Surrogate-model predictions for materials that may not exist.

| formula | theory | remark | result |
|---|---|---|---|
| Xe(110) grown on HfS₂(0001) | ML-r2SCAN+rVV10 with HSE06 band edges | - | valence band offset ΔEv (positive if lower in HfS₂) -1.2 eV |
| Pm-3m KMnF3(100) on R-3c Al2O3(01-12), fit 2 | ML-r2SCAN+rVV10 with HSE06 band edges | - | valence band offset ΔEv (positive if lower in Al₂O₃) 0.4 eV |
| MgSe(100) grown on Ba₂ZnN₂(001) | ML-r2SCAN+rVV10 with HSE06 band edges | - | valence band offset ΔEv (positive if lower in Ba₂ZnN₂) -0.7 eV |
| FeSi(100) grown on TlI(010) | ML-r2SCAN+rVV10 with HSE06 band edges | - | valence band offset ΔEv (positive if lower in TlI) 0.7 eV |
| C2/m ZnV2O6(001) on Pm-3m KHgF3(100) | ML-r2SCAN+rVV10 with HSE06 band edges | - | valence band offset ΔEv (positive if lower in KHgF₃) -0.4 eV |
| I-4 ZnGa2Se4(100) on Fd-3m MgAl2O4(100) | ML-r2SCAN+rVV10 with HSE06 band edges | - | valence band offset ΔEv (positive if lower in MgAl₂O₄) 3.1 eV |
| PbSe(100) grown on OsAs₂(010) | ML-r2SCAN+rVV10 with HSE06 band edges | - | valence band offset ΔEv (positive if lower in OsAs₂) 0.7 eV |
| LaVO₄(010) grown on BaS₃(101) | ML-r2SCAN+rVV10 with HSE06 band edges | - | valence band offset ΔEv (positive if lower in BaS₃) -3.0 eV |
| CaSe(100) grown on InGaO₃(0001) | ML-r2SCAN+rVV10 with HSE06 band edges | - | valence band offset ΔEv (positive if lower in InGaO₃) 2.6 eV |
| PrN(100) grown on Mg₃Sb₂(0001), lattice match 2 | ML-r2SCAN+rVV10 with HSE06 band edges | 4f levels left out | valence band offset ΔEv (positive if lower in Mg₃Sb₂) -0.8 eV |
| SrMoO₄(112) grown on ThO₂(110) | ML-r2SCAN+rVV10 with HSE06 band edges | - | valence band offset ΔEv (positive if lower in ThO₂) -0.9 eV |
| SnO(001) grown on hexagonal AgScO₂(112̄2) | ML-r2SCAN+rVV10 with HSE06 band edges | - | valence band offset ΔEv (positive if lower in AgScO₂) 1.4 eV |
| I4/mmm Dy2O2Te(103) on F-43m AgI(110), fit 2 | ML-r2SCAN+rVV10 with HSE06 band edges | 4f levels left out | valence band offset ΔEv (positive if lower in AgI) 0.8 eV |
| In₄Te₃(010) grown on BaO(100) | ML-r2SCAN+rVV10 with HSE06 band edges | - | valence band offset ΔEv (positive if lower in BaO) 1.6 eV |
| Ta₃N₅(110) grown on K₂HgO₂(001) | ML-r2SCAN+rVV10 with HSE06 band edges | - | valence band offset ΔEv (positive if lower in K₂HgO₂) 1.2 eV |
| C2/m MgV2O6(001) on R-3m RbLuSe2(10-14) | ML-r2SCAN+rVV10 with HSE06 band edges | - | valence band offset ΔEv (positive if lower in RbLuSe₂) -3.0 eV |
| InSb(110) grown on Sr₃Sn₂O₇(100), lattice match 2 | ML-r2SCAN+rVV10 with HSE06 band edges | - | valence band offset ΔEv (positive if lower in Sr₃Sn₂O₇) 2.8 eV |
| Bi₂OS₂(001) grown on InP(110) | ML-r2SCAN+rVV10 with HSE06 band edges | - | valence band offset ΔEv (positive if lower in InP) -0.3 eV |
| R-3m Ca2PI(10-14) on Fm-3m SrS(100) | ML-r2SCAN+rVV10 with HSE06 band edges | - | valence band offset ΔEv (positive if lower in SrS) 1.4 eV |
| WSe₂(0001) grown on monoclinic BiVO₄(110) | ML-r2SCAN+rVV10 with HSE06 band edges | - | valence band offset ΔEv (positive if lower in BiVO₄) 1.4 eV |
| SnSe₂(0001) grown on hexagonal CuAlO₂(112̄0), lattice match 3 | ML-r2SCAN+rVV10 with HSE06 band edges | - | valence band offset ΔEv (positive if lower in CuAlO₂) -0.3 eV |
| P63/mmc SrCuAs(11-20) on P42/mnm TiO2(110), fit 2 | ML-r2SCAN+rVV10 with HSE06 band edges | - | valence band offset ΔEv (positive if lower in TiO₂) 3.3 eV |
| YN(100) grown on CuInSe₂(101) | ML-r2SCAN+rVV10 with HSE06 band edges | - | valence band offset ΔEv (positive if lower in CuInSe₂) 0.1 eV |
| KF(100) grown on Cu₂ZnGeS₄(001) | ML-r2SCAN+rVV10 with HSE06 band edges | - | valence band offset ΔEv (positive if lower in Cu₂ZnGeS₄) -4.0 eV |